Machine-learning estimates, not calculations

Os(10-10) on InAs(110) / ML-estimated r2SCAN+rVV10 (remark: this method failed a lab check: work of separation) / work of separation per unit area 2.41 J/m^2
HfRu(111) on NbPd3(101) / ML-estimated r2SCAN+rVV10 / work of separation per unit area 5.3 J/m^2
Ga2AsP(001) [zincblende (100)] on LiCl(100) / ML-estimated r2SCAN+rVV10 / work of separation per unit area 0.22 J/m^2
CuAu3(111) on Cu2GeTe3(121) / ML-estimated r2SCAN+rVV10 / work of separation per unit area 1.14 J/m^2